# Output of a DFT surrogate (not first-principles results)

ML-r2SCAN+rVV10 run on orthorhombic PtGeSe(010)/tetragonal PrOBr(001) interface (remark: this method failed a lab check) finished: interface separation energy = 0.33 J/m²